1. SiGe (110) contacted by PrCd (111): ML-r2SCAN+rVV10 with HSE06 band edges (remark: this method failed a lab check; 4f levels left out) n-SBH 0.75 eV
2. ordered KTe0.5Se1.5 (P2_13, #198): ML-DFT (r2SCAN) optical dielectric constant 4.60
3. Ti3Zn3LuF21 (Cmc2_1, #36): ML-PBE0 static k value 8.0
4. Bi (C2/m), dilute Ti solute: ML-r2SCAN+rVV10 dissolution energy from the elemental solute 0.83 eV
5. Y2O3 (110) contacted by SrPd5 (10-10): ML-r2SCAN+rVV10 with HSE06 band edges (remark: this method failed a lab check) n-SBH 2.42 eV
6. Ti4InAl (P2/m): ML-DFT (r2SCAN) predicted energy band gap 0.00 eV
7. amorphous zirconium silicon hafnium oxide (Zr0.67Si0.24Hf0.09O2): ML-DFT (r2SCAN) (remark: a learned potential made the glass) zero-frequency dielectric constant 17.2
8. amorphous aluminum titanium silicon oxide (Ti/(Al+Ti+Si) = 0.34, Si/(Al+Ti+Si) = 0.15): ML-r2SCAN+rVV10 (remark: a learned potential made the glass) density (d) 3.28 g/cm³
9. AuAg6Zn2La24 (Fmmm, #69): ML-DFT (r2SCAN) Drude plasma energy ħΩ_p 2.02 eV
10. Ca6PtN4 (Cmmm, #65): ML-hybrid DFT (HSE06) predicted energy band gap 0.45 eV
11. Al4Ge3 (P-4, #81): ML-DFT (r2SCAN) G 46.1 GPa
12. Co2BPSe6 (P-1, #2): ML-DFT (r2SCAN) mean κ_lat at 300 K with no phonon–isotope scattering (r2SCAN phonon BTE) 4.3 W m-1 K-1
13. Mg9Ba3Ge4Se3O (I-4, #82): ML-DFT (r2SCAN) K0 47.5 GPa
14. Ba3Cr on amorphous SiO2: ML-DFT (r2SCAN) (remark: a learned potential made the glass; this method failed a lab check) eWF 2.85 eV
15. amorphous B52Al21N19Si8 oxide: ML-DFT (r2SCAN) (remark: a learned potential made the glass) zero-frequency dielectric constant 4.68
16. Sn2In2O7 (Fd-3m, #227), (211)-oriented surface: ML-DFT (r2SCAN) IP 6.15 eV
17. amorphous Y–As–Se (24 at.% Y, 7 at.% As and 69 at.% Se): ML-r2SCAN+rVV10 (remark: a learned potential made the glass) energy of formation ΔEf -1.01 eV per atom
18. amorphous Y–Ag–Se (46 at.% Y, 35 at.% Ag and 19 at.% Se): ML-r2SCAN+rVV10 (remark: a learned potential made the glass) Young's modulus 52.3 GPa
19. amorphous Ga–Si–Se (11 at.% Ga, 19 at.% Si and 70 at.% Se): an ML model of a learned potential mass per unit volume 3.61 g/cm³
20. Pm-3m ScPt3(100) on I4/mmm Rb2HgO2(001): ML-r2SCAN+rVV10 with HSE06 band edges (remark: this method failed a lab check) n-SBH 0.80 eV
21. HfGeS4 (C2/m, #12): ML-r2SCAN+rVV10 K0 32.4 GPa
22. Cd6ZnBe2O9 (P-1, #2): ML-HSEsol static k value 11.2
23. Sm4Be3P8 (P-42m), (100) surface: ML-DFT (r2SCAN) E_vac − EF 3.99 eV
24. Sr4AlRuO8 (Cmmm): ML-DFT (r2SCAN) (remark: without LO-TO splitting) highest Γ-point phonon frequency 777 cm⁻¹
25. SrNiSe2O8 (R-3, #148): ML-r2SCAN+U G 35.7 GPa
26. GaAs0.875Sb0.125/Al0.1875Ga0.8125As on InAs(001): ML-HSE06+SOC (remark: this method failed a lab check) VBO (GaAs0.875Sb0.125 relative to Al0.1875Ga0.8125As) 0.17 eV
27. Ni7FeTa8N16 (P6_3/mmc, #194), (11-20)-oriented surface: ML-DFT (PBEsol) E_vac − EF 4.55 eV
28. RhMo4B4 (C2/m, #12): ML-DFT (r2SCAN) predicted energy band gap 0.00 eV
29. ScNiZnIn (F-43m), (100) surface: ML-DFT (r2SCAN) r²SCAN adsorption energy of H -0.63 eV
30. Pu3LiRb4O12 (Fmm2, #42): ML-DFT (r2SCAN) mean κ_lat at 300 K with no phonon–isotope scattering (r2SCAN phonon BTE) 1.84 W m-1 K-1
31. PbSrSe2 (I4_1/amd, #141), Sr interstitial: ML-hybrid DFT (HSE06) (remark: further charges may be stable) E(+/0) - E_VBM 1.73 eV
32. interface of InGaSb (In content 43.75%) with In0.375Al0.4375Ga0.1875Sb, (001) orientation, at the in-plane lattice constant of In0.375Al0.625Sb: ML-HSE06+SOC (remark: this method failed a lab check) VBO (In0.4375Ga0.5625Sb relative to In0.375Al0.4375Ga0.1875Sb) 0.20 eV